Machine-learning estimates, not calculations

When a film of In2S3(001) [I4_1/amd] on MgSc2S4(100) [Fd-3m] is calculated with surrogate r2SCAN+rVV10, the work of interfacial separation is 0.62 J m-2. When a film of MnIr(101) [P4/mmm] on ScAs(100) [Fm-3m] is calculated with surrogate r2SCAN+rVV10, the work of interfacial separation is 2.54 J m-2. We ran surrogate r2SCAN+rVV10 on a film of Pt(111) [Fm-3m] on RuAl2(101) [Fddd] (remark: this method failed a lab check: work of separation) and found that its work of interfacial separation is 4.86 J m-2. We ran surrogate r2SCAN+rVV10 on a film of Cs(100) [Im-3m] on PbSe(100) [Fm-3m] (remark: this method failed a lab check: work of separation) and found that its work of interfacial separation is 0.49 J m-2. We ran surrogate r2SCAN+rVV10 on a film of HfRu(110) [Pm-3m] on YSb(100) [Fm-3m] and found that its work of interfacial separation is 2.23 J m-2. When a film of TaSi2(10-11) [P6_422] on TbN(100) [Fm-3m] is calculated with surrogate r2SCAN+rVV10 (remark: this method failed a lab check: work of separation), the work of interfacial separation is 2.56 J m-2. We ran surrogate r2SCAN+rVV10 on a film of Tm(0001) [P6_3/mmc] on MgTe(10-10) [P6_3mc] (remark: this method failed a lab check: work of separation) and found that its work of interfacial separation is 1.25 J m-2. When Li(110) deposited on WO3(010) is calculated with surrogate r2SCAN+rVV10 (remark: this method failed a lab check: a work of adhesion's change between two substrates), the work of separation (WoS) is 2.69 J m-2. When Cmcm ScSi(010) on I4/mmm TiGa3(101) is calculated with surrogate r2SCAN+rVV10, the work of interfacial separation is 2.11 J m-2. We ran surrogate r2SCAN+rVV10 on a film of HfGe2(001) [Cmcm] on VB2(10-11) [P6/mmm] and found that its work of interfacial separation is 2.37 J m-2. When Pm-3m YbPd(110) on P-3m1 HfTe2(0001) is calculated with surrogate r2SCAN+rVV10, the work of interfacial separation is 1.39 J m-2. When a film of TaN(10-10) [P-6m2] on Ba2PbO4(001) [I4/mmm] is calculated with surrogate r2SCAN+rVV10 (remark: this method failed a lab check: work of separation), the work of interfacial separation is 1.22 J m-2. We ran surrogate r2SCAN+rVV10 on a film of Pt(110) [Fm-3m] on ScPt(111) [Pm-3m] and found that its work of interfacial separation is 5.22 J m-2. When R-3c Ni3C(10-14) on Pnnm Pd2B(110) is calculated with surrogate r2SCAN+rVV10, the work of interfacial separation is 3.62 J m-2. We ran surrogate r2SCAN+rVV10 on a film of Y2C(0001) [R-3m] on YIr2(110) [Fd-3m] and found that its work of interfacial separation is 3.3 J m-2. We ran surrogate r2SCAN+rVV10 on a film of RhSi(110) [P2_13] on Pd(100) [Fm-3m] and found that its work of interfacial separation is 3.96 J m-2.